Machine-learning estimates, not calculations

With ML-estimated HSE06 hybrid DFT, we obtain for Au on Ge's site next to Sn on Ge's site in diamond-cubic Ge (Fd-3m) a complex binding energy (p-type limit, EF = Ev, > 0 is attractive) of 0.18 eV.
With ML-HSE06 hybrid DFT, we obtain for a tantalum–chromium defect pair (Ta_Si–Crᵢ) in β-Si₃N₄ (P6₃/m, #176) a complex binding energy ((Ta_Si-Crᵢ)• formed from Ta_Si• + Crᵢ×, > 0 is attractive) of 1.17 eV.
Calculations on a bismuth–nitrogen defect pair (Bi_C–Nᵢ) in cubic diamond (C) with ML-estimated HSE06 hybrid DFT yield a complex binding energy (p-type limit, EF = Ev, > 0 is attractive) of -0.07 eV.
With estimated HSE06 hybrid DFT, we obtain for a vacancy of Si next to interstitial vanadium (V, which isn't a vacancy) in 3C-SiC (F-43m) a complex binding energy (neutral pair from neutral constituents, > 0 is attractive) of 4.87 eV.
Calculations on B on Hf's site next to Si on O's site in monoclinic HfO2 (P21/c) with ML-HSE06 hybrid DFT yield a complex binding energy ((B_Hf-Si_O)′′ formed from B_Hf′ + Si_O′, > 0 is attractive) of 2.13 eV.
With surrogate HSE06 hybrid DFT, we obtain for a lanthanum–tungsten defect pair (La_Cd–W_Cd) in cubic CdTe a complex binding energy ((La_Cd-W_Cd)•• formed from La_Cd• + W_Cd•, > 0 is attractive) of -0.11 eV.
Calculations on C on O's site next to Sc on Si's site in α-quartz SiO2 (P3221) with estimated HSE06 hybrid DFT yield a complex binding energy ((C_O-Sc_Si)• formed from C_O•• + Sc_Si′, > 0 is attractive) of 3.95 eV.
With estimated HSE06 hybrid DFT, we obtain for a sulfur–silicon defect pair (S_O–Si_Ge) in α-quartz GeO₂ (P3₁21, #152) a complex binding energy (neutral pair from neutral constituents, > 0 is attractive) of -0.41 eV.
With ML-predicted HSE06 hybrid DFT, we obtain for a bismuth–carbon defect pair (Bi_Si–C_Ge) in zinc-blende SiGe (F4̄3m, #216) (an ordered alloy) a complex binding energy ((Bi_Si-C_Ge)• formed from Bi_Si• + C_Ge×, > 0 is attractive) of 0.31 eV.
Calculations on a sodium–vacancy defect pair (Na_Ga–V_Ga) in zinc-blende GaAs with ML-HSE06 hybrid DFT yield a complex binding energy (n-type limit, EF = Ec, > 0 is attractive) of -1.2 eV.
With ML-estimated HSE06 hybrid DFT, we obtain for a carbon–lanthanum defect pair (C_O–La_In) in bixbyite In₂O₃ a complex binding energy (neutral pair from neutral constituents, > 0 is attractive) of 0.05 eV.
With ML-estimated HSE06 hybrid DFT, we obtain for a chlorine–copper defect pair (Cl_Si–Cuᵢ) in Si-I a complex binding energy ((Cl_Si-Cuᵢ)• formed from Cl_Si× + Cuᵢ•, > 0 is attractive) of 1.05 eV.
With ML-HSE06 hybrid DFT, we obtain for Ti on Y's site next to interstitial O in cubic Y2O3 (Ia-3) a complex binding energy ((Ti_Y-Oᵢ)′′ formed from Ti_Y× + Oᵢ′′, > 0 is attractive) of 0.36 eV.
Calculations on a molybdenum–titanium defect pair (Mo_Al–Ti_Al) in alpha-Al₂O₃ with ML-predicted HSE06 hybrid DFT yield a complex binding energy (neutral pair from neutral constituents, > 0 is attractive) of 0.43 eV.
With ML-predicted HSE06 hybrid DFT, we obtain for a cadmium–zinc defect pair (Cd_Zn–Zn_Ga) in monoclinic InGaZnO₄ (P2/m, #10) (an ordered alloy) a complex binding energy ((Cd_Zn-Zn_Ga)× formed from Cd_Zn× + Zn_Ga×, > 0 is attractive) of 0.12 eV.
With ML-predicted HSE06 hybrid DFT, we obtain for Ti on Zr's site next to interstitial K in HfZrO4 (Pc) (an ordered alloy) a complex binding energy (neutral pair from neutral constituents, > 0 is attractive) of 2.22 eV.